Task: estimate the ML-DFT (r2SCAN) result for a (20-21) slab of SnSb in P-6, no. 174.
Answer: average surface stress (f_xx + f_yy)/2 (positive in tension) 0.5 N/m

Q: What does ML-DFT (r2SCAN) give for the (0001) surface of Ac5BiSn3 in P63/mcm?
A: The average surface stress (f_xx + f_yy)/2 (positive in tension) is 0.4 N/m.

Q: What does ML-r2SCAN+U give for a (110) slab of Li2MnSiS4 in Pmn2_1, no. 31?
A: The average surface stress (f_xx + f_yy)/2 (positive in tension) is 0.1 N/m.

Q: What does ML-DFT (r2SCAN) give for the (10-1) surface of HfAs2 in C2/m?
A: The average surface stress (f_xx + f_yy)/2 (positive in tension) is 1.7 N/m.

Task: estimate the ML-DFT (r2SCAN) result for a (111) slab of GaZn3 in P4/mmm, no. 123.
Answer: average surface stress (f_xx + f_yy)/2 (positive in tension) 1.8 N/m

Q: What does ML-r2SCAN+rVV10 give for a (100) slab of Ca4GeSe5 in I4, no. 79?
A: The average surface stress (f_xx + f_yy)/2 (positive in tension) is 0.5 N/m.

Q: What does ML-DFT (r2SCAN) give for the (001) surface of Hf2V2O9 in Cmce?
A: The average surface stress (f_xx + f_yy)/2 (positive in tension) is 1.0 N/m.

Task: estimate the ML-DFT (r2SCAN) result for a (011) slab of Ca2LuMoO6 in P2_1/c, no. 14.
Answer: average surface stress (f_xx + f_yy)/2 (positive in tension) 0.4 N/m

Task: estimate the ML-r2SCAN+U result for a (10-2) slab of K4Ti4OI12 in P1, no. 1.
Answer: average surface stress (f_xx + f_yy)/2 (positive in tension) 0.0 N/m

Task: estimate the ML-DFT (r2SCAN) result for a (100) slab of CaGa4Se3 in Cmcm, no. 63.
Answer: average surface stress (f_xx + f_yy)/2 (positive in tension) 0.3 N/m

Q: What does ML-r2SCAN+rVV10 give for a (101) slab of Tl5Te2I in I4/mcm, no. 140?
A: The average surface stress (f_xx + f_yy)/2 (positive in tension) is 0.2 N/m.

Task: estimate the ML-r2SCAN+rVV10 result for a (001) slab of Cs5SnP3 in Pnma, no. 62.
Answer: average surface stress (f_xx + f_yy)/2 (positive in tension) 0.3 N/m

Task: estimate the ML-DFT (r2SCAN) result for a (110) slab of RuGa6 in Cmcm, no. 63.
Answer: average surface stress (f_xx + f_yy)/2 (positive in tension) 1.2 N/m

Task: estimate the ML-r2SCAN+rVV10 result for a (110) slab of Zn2Zr2SbP3 in C2, no. 5.
Answer: average surface stress (f_xx + f_yy)/2 (positive in tension) 0.8 N/m

Task: estimate the ML-DFT (r2SCAN) result for the (110) surface of LaV in Cmcm.
Answer: average surface stress (f_xx + f_yy)/2 (positive in tension) 0.8 N/m

Task: estimate the ML-DFT (r2SCAN) result for a (110) slab of SnC in F-43m, no. 216.
Answer: average surface stress (f_xx + f_yy)/2 (positive in tension) 0.2 N/m

Q: What does ML-DFT (r2SCAN) give for a (11-20) slab of DyAl3C3 in R3m, no. 160?
A: The average surface stress (f_xx + f_yy)/2 (positive in tension) is 0.8 N/m.

Task: estimate the ML-DFT (r2SCAN) result for a (112) slab of Mg8Zr3Sb4O24 in I4/mmm, no. 139.
Answer: average surface stress (f_xx + f_yy)/2 (positive in tension) 0.9 N/m

Task: estimate the ML-DFT (r2SCAN) result for a (2-1-14) slab of W2C in P-31m, no. 162.
Answer: average surface stress (f_xx + f_yy)/2 (positive in tension) 2.4 N/m

Q: What does ML-r2SCAN+rVV10 give for a (010) slab of C4H14FeBr8O6 in P-1, no. 2?
A: The average surface stress (f_xx + f_yy)/2 (positive in tension) is 0.1 N/m.

Task: estimate the ML-DFT (r2SCAN) result for a (0001) slab of Nb2V3Ga3TeAs4 in P6_3/mmc, no. 194.
Answer: average surface stress (f_xx + f_yy)/2 (positive in tension) 1.1 N/m

Task: estimate the ML-DFT (r2SCAN) result for a (013) slab of Na2Pd3S4 in Immm, no. 71.
Answer: average surface stress (f_xx + f_yy)/2 (positive in tension) 0.2 N/m

Task: estimate the ML-DFT (r2SCAN) result for a (100) slab of BScTeO6 in P4_2nm, no. 102.
Answer: average surface stress (f_xx + f_yy)/2 (positive in tension) 0.9 N/m

Task: estimate the ML-DFT (r2SCAN) result for the (110) surface of Sc9Se4 in P21/c.
Answer: average surface stress (f_xx + f_yy)/2 (positive in tension) 0.7 N/m